Estimates from a network trained on simulations for possibly hypothetical materials

- amorphous Ru71Si29 oxynitride with 32% N: ML-r²SCAN (remark: a learned potential made the glass) predicted E_g including tail states 1.9 eV
- Hg3Ag8Zn3Mg8As4P8 in #2: ML-r²SCAN shear modulus G 28 GPa